Values estimated by a neural network for possibly hypothetical materials (not calculations).

1. Ag$_{4}$AlF$_{7}$ (P-1): ML-r2SCAN (remark: without LO-TO splitting) highest zone-center phonon 637 cm⁻¹
2. Ti2ZnC (P4/mmm): ML-r2SCAN (remark: without LO-TO splitting) highest zone-center phonon 640 cm⁻¹
3. magnesium titanate (R3c): ML-r2SCAN (remark: without LO-TO splitting) highest zone-center phonon 782 cm⁻¹
4. strontium tetraborate (Pmn2$_{1}$): ML-r2SCAN (remark: without LO-TO splitting) highest zone-center phonon 1316 cm⁻¹
5. Ga$_{3}$Lu$_{3}$Mn$_{3}$Rb$_{3}$S$_{13}$ (Cmcm): ML-r2SCAN+rVV10 (remark: without LO-TO splitting) highest zone-center phonon 397 cm⁻¹
6. KLi$_{2}$O$_{12}$Si$_{4}$Ta (C2): ML-r2SCAN (remark: without LO-TO splitting) highest zone-center phonon 1129 cm⁻¹
7. Ca$_{3}$Sc$_{2}$SeTe$_{4}$ (P-4): ML-r2SCAN+rVV10 (remark: without LO-TO splitting) highest zone-center phonon 234 cm⁻¹
8. KBaCa3Sb2P (P4/nmm): ML-r2SCAN+rVV10 (remark: without LO-TO splitting) highest zone-center phonon 320 cm⁻¹
9. MnO$_{4}$SiZn (Pnma): ML-r2SCAN+U (remark: without LO-TO splitting) highest zone-center phonon 969 cm⁻¹
10. magnesium cyanamide (Pnma): ML-r2SCAN (remark: without LO-TO splitting) highest zone-center phonon 2245 cm⁻¹
11. BaS$_{4}$W (I4$_{1}$/a): ML-r2SCAN0 (remark: without LO-TO splitting) highest zone-center phonon 525 cm⁻¹
12. AsRuSSiTe (P1): ML-r2SCAN (remark: without LO-TO splitting) highest zone-center phonon 515 cm⁻¹